Estimates from a network trained on simulations for possibly hypothetical materials.

According to ML-DFT-HSE06, amorphous As$_{34}$Ge$_6$Se$_{60}$ (remark: a learned potential made the glass) has a predicted band gap excluding tail states of 2.26 eV.
According to ML-DFT-r2SCAN, BiTi on amorphous ZrO2 (remark: a learned potential made the glass; this method failed a lab check) has an effective work function of 3.83 eV.
According to ML-DFT-r2SCAN, Al$_2$O$_3$ with a V$_3$Ta metal gate (remark: a learned potential made the glass) has a rigid work of separation of 3.20 J/m².
According to ML-r2SCAN+D4, the (20-1) surface of Ga2InTe3 (C2/m) has an ionization potential (IP) of 5.24 eV.